YW2 (I4/mmm) by ML-r²SCAN → incompressibility 126 GPa
Ba8CaY14Al28Au3 (Immm, No. 71) by ML-r²SCAN → incompressibility 54 GPa
Ni2PtCu (I4/mmm, No. 139) by ML-r²SCAN → ΔE_f -0.06 eV/atom
glassy Al14.7Hf10Zr6.1Si5O64.2 by ML-r2SCAN with HSE06's shift (remark: a learned potential made the glass; this method failed a lab check) → estimated Tauc bandgap E_g 5.59 eV